Machine-learning estimates, not calculations

GeO2 in P42/mnm, B(i), q = -1, rutile | ML-predicted HSE06 | rate-limiting migration barrier: 1.59 eV
SiC in F-43m, migration of interstitial Ta, 3C, charge +5 | ML-estimated r2SCAN | energy barrier for diffusion (excluding formation): 3.19 eV